Q: What does ML-r2SCAN0 give for Cs4Tc2O9 [P4/n]?
A: The high-frequency dielectric constant is 2.64.

Q: What does ML-r²SCAN give for the interchange of one Fe atom and one C atom in Hf11Sc3Fe33Mo3C25 [P-42m] (charge: 0)?
A: The total energy change on exchanging the positions of two nearby atoms is 2.10 eV.

Q: What does ML-r2SCAN on a learned potential's paths give for bromine diffusion via vacancies in LiTeO2Br [P21/m] (ion charge: 1, path: the easiest)?
A: The migration barrier E_m is 0.77 eV.

Q: What does ML-r2SCAN and PBEsol+U give for Sr3Pb2Fe2O5Se2 [I4/mmm]?
A: The ε_s is 36.8.

Task: estimate the ML-r2SCAN+rVV10 result for amorphous La73Si27 oxide (remark: a learned potential made the glass).
Answer: per-atom formation energy -3.58 eV per atom

Task: estimate the ML-r2SCAN+rVV10 result for Cr2Se2IBr(310) [Imm2].
Answer: ionization potential 5.78 eV

Q: What does ML-r2SCAN+D3 give for melt-quenched amorphous Te58Ge19Se18Sb5 (remark: a learned potential made the glass)?
A: The ΔE_form is 0.01 eV per atom.

Task: estimate the ML-r2SCAN+rVV10 with HSE06 band edges result for Cs2HgO2 (001)/tetragonal lead titanate (100).
Answer: valence-band edge of Cs2HgO2 above that of PbTiO3 -0.55 eV

Task: estimate the ML-r2SCAN+rVV10 with HSE06 band edges result for single-layer WSSe (S side down) in contact with antimony (01-12) (remark: this method failed a lab check).
Answer: Schottky barrier height for electrons 0.38 eV

Q: What does ML-r²SCAN give for K2GeBi(110) [Pbcm]?
A: The E_ads(F) from r2SCAN is -1.85 eV.

Task: estimate the ML-r2SCAN+rVV10 with HSE06 band edges result for nickel ditelluride (0001) deposited on magnesium heptaboride (011) (remark: this method failed a lab check).
Answer: Schottky barrier height for electrons 1.13 eV

Task: estimate the ML-r2SCAN+rVV10 result for lithium telluride (110)/tungsten diselenide (0001) (remark: this method failed a lab check).
Answer: W_sep 0.21 J/m^2

Task: estimate the ML-r2SCAN+U result for CaSc2O4 [Pmmn].
Answer: conduction-band effective mass 0.93 m_0

Q: What does ML-r2SCAN+rVV10 give for amorphous Cr46P37Zn17 oxide (remark: a learned potential made the glass)?
A: The per-atom formation energy is -2.22 eV per atom.

Task: estimate the ML-r²SCAN result for the neutral silver vacancy (VAg) in Ag2Ba2O3 [I41/amd] (Ag-rich conditions).
Answer: defect formation enthalpy ΔH_f 1.20 eV

Task: estimate the ML-r²SCAN result for FePaBr8 [P1].
Answer: formation energy -1.18 eV per atom

Task: estimate the ML-r2SCAN on a learned potential's paths result for interstitial germanium diffusion in AcGe2 [Fddd] (path: the easiest).
Answer: migration barrier E_m 0.23 eV

Task: estimate the ML-r2SCAN+rVV10 result for melt-quenched amorphous Sb34Te33Se17Ge16 (remark: a learned potential made the glass).
Answer: E-modulus 23.4 GPa

Q: What does an ML model of a dielectric-dependent hybrid+SOC give for the β-(Al0.75In0.25)2O3/β-Al0.25In0.5Ga1.25O3 heterojunction, coherently strained to (−201)-oriented β-Al0.5In0.25Ga1.25O3 (remark: this method failed a lab check)?
A: The valence-band edge of β-Al1.5In0.5O3 above that of β-Al0.25In0.5Ga1.25O3 is -0.44 eV.

Q: What does ML-r2SCAN+rVV10 give for melt-quenched amorphous Al2O3-HfO2-La2O3 (26.3 mol% Al2O3 and 24.1 mol% La2O3, balance HfO2) (remark: a learned potential made the glass)?
A: The dens. is 6.47 g cm⁻³.

Q: What does ML-r²SCAN give for CaYAl3O7 [P21] (remark: without LO-TO splitting)?
A: The highest-frequency Γ mode without LO–TO splitting is 922 cm⁻¹.

Task: estimate the ML-r²SCAN result for LaCrWO6 [P-31c].
Answer: bulk modulus 149 GPa

Q: What does ML-r²SCAN give for Mg3Sr in contact with hafnium oxide (remark: a learned potential made the glass)?
A: The unrelaxed work of adhesion is 2.09 J/m^2.

Q: What does ML-r2SCAN+rVV10 with HSE06 band edges give for lead (111)/tellurium dioxide (100) (paratellurite type)?
A: The Schottky barrier height for electrons is 1.59 eV.

Q: What does ML-r²SCAN give for amorphous Zr67Ti30Nb3 oxide (remark: a learned potential made the glass)?
A: The static dielectric constant ε_0 is 25.4.

Q: What does ML-HSE give for CrGa2AsSe5 [C2/m]?
A: The predicted band gap E_g is 1.25 eV.

Q: What does ML-r2SCAN+rVV10 give for K2SeS4 [P41212]?
A: The m_h* is 2.20 m_0.

Q: What does ML-HSE06+D3 give for Pb2Bi2P4S [P-3m1]?
A: The predicted band gap E_g is 0.08 eV.

Task: estimate the ML-r2SCAN+rVV10 result for SrFe4(AsO4)2(SO4)4 [P-1].
Answer: predicted band gap E_g 1.79 eV

Q: What does ML-HSE06+SOC give for the ZnCdSe (Zn content 50%)/indium arsenide heterojunction, coherently strained to (110)-oriented GaAs (remark: this method failed a lab check)?
A: The conduction-band edge of InAs above that of Zn0.5Cd0.5Se is -0.33 eV.

Q: What does ML-HSE give for MgBe2CdTe4 [Cc]?
A: The predicted band gap E_g is 2.81 eV.

Q: What does an ML model of a dielectric-dependent hybrid+SOC give for the β-Al0.25In0.25Ga1.5O3/β-Al0.75In0.5Ga0.75O3 heterojunction, coherently strained to (−201)-oriented β-Al0.5In0.25Ga1.25O3 (remark: this method failed a lab check)?
A: The conduction-band edge of β-Al0.75In0.5Ga0.75O3 above that of β-Al0.25In0.25Ga1.5O3 is 0.13 eV.